Surrogate-model predictions

Formula & Space group & System & Functional & Migration barrier [eV] \\
\hline
fcc Ir & - & diffusion of Ir-site Ge via Ir vacancies & ML-r2SCAN meta-GGA & 2.14 \\
Cu2O & Pn-3m & B migration by the interstitial mechanism, cuprite, charge +1 & ML-predicted HSE06 hybrid DFT & 0.99 \\
bixbyite In₂O₃ & - & diffusion of O-site N via O vacancies, 3+ charge state & ML-estimated r2SCAN meta-GGA & 1.37 \\
wurtzite ZnO & - & Ar interstitial migration, neutral charge state & ML-r2SCAN meta-GGA & 0.73 \\
MgO & Fm-3m & Ti migration by the interstitial mechanism, rock-salt, charge +1 & ML-predicted r2SCAN meta-GGA & 0.91 \\
rutile TiO₂ & - & diffusion of O-site P via O vacancies, 1+ charge state & ML-r2SCAN meta-GGA & 1.71 \\
zinc-blende ZnSe & - & Nb interstitial migration, 1+ charge state & estimated r2SCAN meta-GGA & 1.03 \\
zircon-type HfSiO₄ & - & Sb interstitial migration, 1+ charge state & estimated r2SCAN meta-GGA & 0.6 \\